# Predictions of a model fitted to DFT (not simulated directly)

amorphous Ge$_{29}$In$_{20}$S$_{51}$ by ML-r2SCAN with HSE06's shift (remark: a learned potential made the glass; this method failed a lab check) → estimated Tauc gap 0.92 eV
amorphous Ge54Si46 oxide by ML-r2SCAN with HSE06's shift (remark: a learned potential made the glass; this method failed a lab check) → estimated Tauc gap 5.51 eV
amorphous 70.1GeO$_{2}$-18.2Nb$_{2}$O$_{5}$-11.7Bi$_{2}$O$_{3}$ (mol%) by ML-r2SCAN with HSE06's shift (remark: a learned potential made the glass; this method failed a lab check) → estimated Tauc gap 4.40 eV
amorphous Ge$_{37}$S$_{42}$Ba$_{21}$ by ML-r2SCAN with HSE06's shift (remark: a learned potential made the glass; this method failed a lab check) → estimated Tauc gap 1.69 eV
amorphous 74.2ZrO$_{2}$-25.8Al$_{2}$O$_{3}$ (mol%) by ML-r2SCAN with HSE06's shift (remark: a learned potential made the glass; this method failed a lab check) → estimated Tauc gap 5.30 eV
amorphous Si75La12Li8Ca5 oxide by ML-r2SCAN with HSE06's shift (remark: a learned potential made the glass; this method failed a lab check) → estimated Tauc gap 6.67 eV
amorphous Si51Al49 oxynitride with 24% N by ML-r2SCAN with HSE06's shift (remark: a learned potential made the glass; this method failed a lab check) → estimated Tauc gap 5.55 eV
amorphous 49.4ZnO-17.6In$_{2}$O$_{3}$-18.8WO$_{3}$-14.1SnO$_{2}$ (mol%) by ML-r2SCAN with HSE06's shift (remark: a learned potential made the glass; this method failed a lab check) → estimated Tauc gap 3.15 eV
amorphous 67SiO$_{2}$-33HfO$_{2}$ (mol%) by ML-r2SCAN with HSE06's shift (remark: a learned potential made the glass; this method failed a lab check) → estimated Tauc gap 6.22 eV
amorphous Al$_{32}$Te$_{68}$ by ML-r2SCAN with HSE06's shift (remark: a learned potential made the glass; this method failed a lab check) → estimated Tauc gap 1.20 eV
amorphous Si77Li14B9 oxide by ML-r2SCAN with HSE06's shift (remark: a learned potential made the glass; this method failed a lab check) → estimated Tauc gap 7.52 eV
amorphous C61Al30Te9 oxide by ML-r2SCAN with HSE06's shift (remark: a learned potential made the glass; this method failed a lab check) → estimated Tauc gap 5.05 eV
amorphous 49.7SiO$_{2}$-16.3La$_{2}$O$_{3}$-14.4K$_{2}$O-19.6GeO$_{2}$ (mol%) by ML-r2SCAN with HSE06's shift (remark: a learned potential made the glass; this method failed a lab check) → estimated Tauc gap 5.86 eV
amorphous 42.8GeO$_{2}$-17.6Ta$_{2}$O$_{5}$-31.4SiO$_{2}$-8.2Nb$_{2}$O$_{5}$ (mol%) by ML-r2SCAN with HSE06's shift (remark: a learned potential made the glass; this method failed a lab check) → estimated Tauc gap 4.85 eV
amorphous 72.6HfO$_{2}$-27.4B$_{2}$O$_{3}$ (mol%) by ML-r2SCAN with HSE06's shift (remark: a learned potential made the glass; this method failed a lab check) → estimated Tauc gap 5.83 eV
amorphous 47.5SnO$_{2}$-39.5TiO$_{2}$-13In$_{2}$O$_{3}$ (mol%) by ML-r2SCAN with HSE06's shift (remark: a learned potential made the glass; this method failed a lab check) → estimated Tauc gap 3.49 eV
amorphous 49.2Al$_{2}$O$_{3}$-41.3SiO$_{2}$-9.5Y$_{2}$O$_{3}$ (mol%) by ML-r2SCAN with HSE06's shift (remark: a learned potential made the glass; this method failed a lab check) → estimated Tauc gap 6.17 eV
amorphous Ni53Si24Ba23 oxynitride with 8% N by ML-r2SCAN with HSE06's shift (remark: a learned potential made the glass; this method failed a lab check) → estimated Tauc gap 3.95 eV
amorphous Zr57P31Ir12 oxide by ML-r2SCAN with HSE06's shift (remark: a learned potential made the glass; this method failed a lab check) → estimated Tauc gap 4.76 eV
amorphous 46.6HfO$_{2}$-39.8SiO$_{2}$-13.6La$_{2}$O$_{3}$ (mol%) by ML-r2SCAN with HSE06's shift (remark: a learned potential made the glass; this method failed a lab check) → estimated Tauc gap 5.95 eV
amorphous 97.4ZrO$_{2}$-2.6B$_{2}$O$_{3}$ (mol%) by ML-r2SCAN with HSE06's shift (remark: a learned potential made the glass; this method failed a lab check) → estimated Tauc gap 5.05 eV
amorphous Mg42Si42Al16 oxide by ML-r2SCAN with HSE06's shift (remark: a learned potential made the glass; this method failed a lab check) → estimated Tauc gap 5.81 eV
amorphous Ge$_{42}$Sb$_{20}$P$_{28}$Te$_{10}$ by ML-r2SCAN with HSE06's shift (remark: a learned potential made the glass; this method failed a lab check) → estimated Tauc gap 0.29 eV
amorphous Si82Zr7Al6Ir5 oxide by ML-r2SCAN with HSE06's shift (remark: a learned potential made the glass; this method failed a lab check) → estimated Tauc gap 5.64 eV
amorphous Si$_{0.82}$Zr$_{0.18}$O$_{1.854}$N$_{0.098}$ by ML-r2SCAN with HSE06's shift (remark: a learned potential made the glass; this method failed a lab check) → estimated Tauc gap 5.44 eV
amorphous Si$_{0.88}$Y$_{0.12}$O$_{0.248}$N$_{1.128}$ by ML-r2SCAN with HSE06's shift (remark: a learned potential made the glass; this method failed a lab check) → estimated Tauc gap 4.41 eV
amorphous As$_{14}$In$_{86}$ by ML-r2SCAN with HSE06's shift (remark: a learned potential made the glass; this method failed a lab check) → estimated Tauc gap 0.69 eV
amorphous Sn$_{25}$In$_{8}$Se$_{67}$ by ML-r2SCAN with HSE06's shift (remark: a learned potential made the glass; this method failed a lab check) → estimated Tauc gap 1.02 eV
amorphous Zr29Hf26Sc25La20 oxide by ML-r2SCAN with HSE06's shift (remark: a learned potential made the glass; this method failed a lab check) → estimated Tauc gap 5.30 eV
amorphous Mg$_{0.45}$Hf$_{0.36}$Zr$_{0.19}$O$_{1.393}$N$_{0.105}$ by ML-r2SCAN with HSE06's shift (remark: a learned potential made the glass; this method failed a lab check) → estimated Tauc gap 4.58 eV
amorphous 74HfO$_{2}$-26CaO (mol%) by ML-r2SCAN with HSE06's shift (remark: a learned potential made the glass; this method failed a lab check) → estimated Tauc gap 5.58 eV
amorphous Si88Al12 oxide by ML-r2SCAN with HSE06's shift (remark: a learned potential made the glass; this method failed a lab check) → estimated Tauc gap 7.35 eV